Surrogate-model predictions

At the ML-predicted r²SCAN+rVV10 level, Pm-3m CsCl(110) covered by P3121 BaZnO2(0001) shows a work of separation of 0.5 J/m^2. According to ML-predicted r²SCAN+rVV10, P4/mmm NbIr(101) covered by P63/mmc Sr(0001) has a work of separation of 2.11 J/m^2. According to ML-predicted r²SCAN+rVV10, R3m GeTe(11-20) covered by Fm-3m BaF2(111) has a work of separation of 0.25 J/m^2. According to ML-predicted r²SCAN+rVV10, P-1 Bi4O7(010) covered by Pmn21 Ag3AsS4(010) has a work of separation of 0.38 J/m^2. At the ML-predicted r²SCAN+rVV10 level, P63mc CdSe(11-20) covered by Pnma GdAlO3(001) shows a work of separation of 0.47 J/m^2. According to ML-predicted r²SCAN+rVV10, Cc Ga2Se3(010) on I-42d CuGaS2(101) has a work of separation of 0.45 J/m^2. At the ML-predicted r²SCAN+rVV10 level, R-3c GaF3(0001) covered by P6422 TaSi2(0001) (remark: this method failed a lab check: work of separation) shows a work of separation of 2 J/m^2. At the ML-predicted r²SCAN+rVV10 level, P-3m1 SrMg2As2(10-11) on Ibam Ba2ZnSb2(110) shows a work of separation of 0.58 J/m^2. According to ML-predicted r²SCAN+rVV10, P63/mmc LiO(0001) covered by Cmcm YGe(001) (remark: this method failed a lab check: work of separation) has a work of separation of 4.66 J/m^2. At the ML-predicted r²SCAN+rVV10 level, Pm-3n Nb3Sn(111) covered by Fm-3m Pd(111) shows a work of separation of 4.5 J/m^2. At the ML-predicted r²SCAN+rVV10 level, C2221 Y3TaO7(110) covered by Pnma YF3(010) shows a work of separation of 1.49 J/m^2. At the ML-predicted r²SCAN+rVV10 level, Pbcn Mo2C(101) covered by Cmcm YSi(010) shows a work of separation of 2.58 J/m^2. According to ML-predicted r²SCAN+rVV10, Cmc21 Zn2PN3(100) covered by P42/mnm MoO2(101) (remark: this method failed a lab check: work of separation) has a work of separation of 2.14 J/m^2. According to ML-predicted r²SCAN+rVV10, P63/mmc Tc(0001) covered by Cmcm Pd3Te2(010) has a work of separation of 3.07 J/m^2. According to ML-predicted r²SCAN+rVV10, I4/mcm BaTe2(112) covered by Fm-3m Au(110) (remark: this method failed a lab check: work of separation) has a work of separation of 1.28 J/m^2. At the ML-predicted r²SCAN+rVV10 level, Fd-3m Si(110) on P-3m1 BaMg2P2(0001) shows a work of separation of 1.17 J/m^2. According to ML-predicted r²SCAN+rVV10, Sn(100) on ZrSi(210) (FeB structure) (remark: this method has passed no lab check, and failed one on pairs that react) has a work of separation of 1.64 J/m^2. At the ML-predicted r²SCAN+rVV10 level, F-43m InAs(110) covered by Ama2 Sr2SnS4(100) shows a work of separation of 0.72 J/m^2. At the ML-predicted r²SCAN+rVV10 level, Pnma BaI2(101) covered by Pnma IrGe(001) (remark: this method failed a lab check: work of separation) shows a work of separation of 0.57 J/m^2. According to ML-predicted r²SCAN+rVV10, P-3m1 HfTe2(0001) covered by Cmcm TiSi2(001) has a work of separation of 0.54 J/m^2. According to ML-predicted r²SCAN+rVV10, Fm-3m Ca(111) on Pm-3m TmAu(110) has a work of separation of 1.54 J/m^2. At the ML-predicted r²SCAN+rVV10 level, P-421c Pd4Se(100) covered by I4/mmm VNi3(101) shows a work of separation of 4.92 J/m^2. At the ML-predicted r²SCAN+rVV10 level, Fm-3m BaF2(111) covered by Pm-3n Nb3Te(100) (remark: this method failed a lab check: work of separation) shows a work of separation of 0.76 J/m^2. According to ML-predicted r²SCAN+rVV10, C2/m TaSb2(20-1) covered by P42/mnm MoO2(100) has a work of separation of 0.74 J/m^2. According to ML-predicted r²SCAN+rVV10, Im-3m V(110) on R3m MoS2(0001) (remark: this method failed a lab check: work of separation) has a work of separation of 2.19 J/m^2. At the ML-predicted r²SCAN+rVV10 level, Sc(0001)/NbB(111) (CrB structure) (remark: this method has passed no lab check, and failed one on pairs that react) shows a work of separation of 3.95 J/m^2. According to ML-predicted r²SCAN+rVV10, Fm-3m Co2MnSi(110) covered by I4/mcm V5Si3(110) has a work of separation of 4.41 J/m^2. At the ML-predicted r²SCAN+rVV10 level, Fm-3m Ir(111) on P6/mmm LaGa2(0001) shows a work of separation of 3.98 J/m^2. According to ML-predicted r²SCAN+rVV10, Fm-3m CaSe(100) covered by I-4 ZnGa2Te4(100) has a work of separation of 0.29 J/m^2. According to ML-predicted r²SCAN+rVV10, I4/m Nb4N5(100) on P63/mmc Be(10-10) has a work of separation of 3.09 J/m^2. According to ML-predicted r²SCAN+rVV10, R-3m MgB9N(0001) covered by P-6m2 LiPd(0001) (remark: this method failed a lab check: work of separation) has a work of separation of 3.02 J/m^2. According to ML-predicted r²SCAN+rVV10, P6/mmm TaB2(10-11) on P21/m TaSe3(001) has a work of separation of 0.92 J/m^2.